Estimates, from a fitted model

For each compound: ML-estimated formation enthalpy [eV per atom]; ML-estimated highest phonon frequency [cm⁻¹]
NbIn2: -0.11 220
GeN: -0.18 770
S2Sm: -1.99 370
Al2NiGa: -0.41 380
cubic Rb2MoCl6 [#225]: -1.69 350
Ag3SBr0.82I0.18: -0.23 290
C3Pb: 0.68 1500
HfPPd2: -1.00 330
FeNiS2: -0.54 380
FeF4 [C2/c]: -2.04 680
Al3Sc0.62Hf0.38: -0.46 340
Cd0.4Mg0.6O: -2.36 540
FeSF: -1.44 500
monoclinic Ba7La3S [#11]: -0.44 140
ErNi4Au: -0.39 310
CNi2: 0.07 740
CdNi2: -0.02 260
Nb0.95Sr0.05P0.95: -1.01 410
Ru2Rh: 0.02 250
Ga11Cu3 [Immm]: -0.09 240
AlCa: -0.30 290
Li2CrZnH4O7: -1.58 2200
MnH6O5: -1.18 3100
Rb2Tc3SBr18: -0.75 350